{"formula": "Ba2NiN2", "sg": "I4/mmm", "xc": "ML-r2SCAN shifted to the HSE06 gap", "efficiency of an ideal solar cell 0.5 μm thick by direct absorption [%]": 17.8}